Values estimated by a neural network for known or invented materials (not calculations):

Compound, Symmetry, Functional, Effective mass of holes [m₀]
triclinic BaAgInSe₃, "P1̄, triclinic", ML-r2SCAN+rVV10, 0.93
Cs2K4Np2SeS7, Cm, ML-r2SCAN+rVV10, 6.4
orthorhombic Mg₁₄EuCrO₁₆, "Pmmm, orthorhombic", ML-r2SCAN+U, 13.7
monoclinic NiGe₂F₆, "C2/c, monoclinic", ML-r2SCAN+U+rVV10, 4.8
BiTaO4, P-1, ML-r²SCAN, 1.72
CsCoCl3·2H2O, Pcca, ML-r2SCAN+U, 6.1
orthorhombic Ac₅La₂Y₃Te₃Se₂O₁₀, "Pmm2, orthorhombic", ML-r²SCAN, 0.60
rhombohedral NaBaB₉O₁₅, "R3c, rhombohedral", ML-r²SCAN, 15.9
orthorhombic Na₅MnS₄, "Pmmn, orthorhombic", ML-r²SCAN, 2.95
orthorhombic BaSr₂MoN₄, "Pbca, orthorhombic", ML-r²SCAN, 7.6
Li3GaH6, Cmc21, ML-r²SCAN, 1.35
orthorhombic CsNbIn₂O₆, "Pmn2₁, orthorhombic", ML-r²SCAN, 5.5
monoclinic Sr₄In₂SbAsO₁₂, "C2/c, monoclinic", ML-r²SCAN, 2.06
tetragonal Mg₇Cd₃O₁₀, "P4/mmm, tetragonal", ML-r²SCAN, 0.91
monoclinic K₂SrNpSe₄, "P2/m, monoclinic", ML-r2SCAN+rVV10, 1.52
Ba6Pu3Ag3MoO21, P1, ML-r2SCAN+U, 5.4
rhombohedral Ag₁₀IBrF₈, "R3, rhombohedral", ML-r²SCAN, 2.19
Nd₃Sc₂Ga₃O₁₂ garnet, -, ML-r²SCAN, 4.0
triclinic K₃Ba₁₀BiTe₂Br₁₆, "P1̄, triclinic", ML-r2SCAN+rVV10, 3.3
monoclinic RuSbS, "P2₁, monoclinic", ML-r2SCAN+rVV10, 1.41
monoclinic Ge₂As₂S₆, "Pc, monoclinic", ML-r2SCAN+rVV10, 1.48
Cs2K3Cl5, C2/m, ML-r²SCAN, 5.1
EuGdB2MoO9, P-1, ML-r²SCAN, 9.0
triclinic Cs₂U₂V₃BrO₁₄, "P1̄, triclinic", ML-r²SCAN, 7.9